amorphous La0.39Zn0.36Ge0.25O1.45 by ML-r²SCAN+rVV10 (remark: a learned potential made the glass) → average bond distance 2.207 Å
Zn6CoO7 (#148) by ML-HSE06, of the electrons alone, at long wavelengths → Δn 0.005
Ce3NdHf6Zr2 (#35) by ML-r²SCAN → plasma frequency along the direction where it is lowest 2.21 eV
Ba2ZnScS5 (#36) by ML-r²SCAN+rVV10 → g(EF) 0.547 per eV per atom
ZnMn2F6 (#136), for T = 300 K by ML-r²SCAN+U → κph 5.8 W/mK
LiTiF6 (#12) by ML-r²SCAN+rVV10 shifted to the HSE06 gap → energy at which direct absorption first reaches 10 per micrometre 4.19 eV
Ta2VAu3 (#67) by ML-r²SCAN → minimum principal-axis bare plasma energy ħω_p,min 3.34 eV
K4Zr4Sn8P8SeS7 (P63/mmc) by ML-r²SCAN → mass density 4.06 g/cm^3
Mo5NiP2 (#81) by ML-r²SCAN+rVV10 → reflectivity (550 nm) 58.7 %
Y3Cu3Sb4 (#220), Sb_i, at the chemical potential limit most favorable to the defect by ML-r²SCAN+rVV10 with HSE06 band edges (remark: further charges may be stable) → formation energy at the VBM for charge state 0 3.69 eV
AsHS2 (#33) by ML-r²SCAN shifted to the HSE06 gap → Abbe's number 11.4
AgMo2ClO6 (#146) by ML-r²SCAN+U → effective mass of holes in the a–b plane 4.3 m₀